This document contains no calculations or measurements, only machine-learned estimates of what each named method would give. Some random noise has been added.

What does estimated HSE give for the complex binding energy (neutral defects, positive = bound) of Ag on C's site next to Li on C's site in C (Fd-3m)? about 7.3 eV.
The relaxed separation energy per unit area that estimated r2SCAN+rVV10 assigns to Ag(111)/ZrO2(111) (baddeleyite type) with 1.0e15 atoms/cm² of N between film and substrate (remark: this method failed a lab check: a work of adhesion's change between two substrates) is 0.3 J/m2.
With the estimated r2SCAN+rVV10 functional, the relaxed film-substrate work of separation for the Ni(111)/HfO2(001) (baddeleyite type) interface after the addition of Cr at an areal density of 12.6 nm^-2 (remark: this method failed a lab check: a work of adhesion's change between two substrates) works out to 2.3 J/m2.
With exchange and correlation described by estimated HSE, the total vacancy-dopant binding energy for a vacancy with two Te and one Al on neighbouring lattice sites in Ge (remark: all defects neutral) is 5.3 eV.
The estimated HSE functional places the pair binding energy (neutral pair from neutral constituents, energy released on pairing) for the Cd(Ga)–Co(i) complex in zinc-blende GaSb (F-43m) at about 1.2 eV.
Evaluating the complex binding energy (positive = bound) for neutral pair from neutral constituents for vanadium on Si's site next to interstitial Ti in diamond cubic Si (Fd-3m) with estimated HSE gives 1.73 eV.
Question: For the Cu(111)-on-Hf-terminated aluminium diboride-structured HfB2(0001) interface carrying H impurities at 2.6e14 cm⁻² (remark: not checked against measurements), what is the work of separation (relaxed, with the impurity staying on whichever surface gives the lower energy) in estimated r²SCAN? Answer: 3.46 J/m2.
The value we adopt for the estimated HSE binding energy (positive if they attract) (between neutral defects) of a Mo–Y defect pair (Mo_Ga–Y_Ga) in zinc-blende gallium monophosphide is 0.3 eV.
Next is a single Cu interstitial added to a monovacancy with four Se substituted in its first shell in Ge, where estimated HSE puts the interstitial detachment energy (cost of moving the added interstitial far from the cluster, all species neutral) at 1.5 eV.
